Estimates, from a fitted model

It is well established that the ML-estimated elastic constant C44 of VCrNi<sub>0.3</sub>Pd<sub>5.7</sub> is 98 GPa.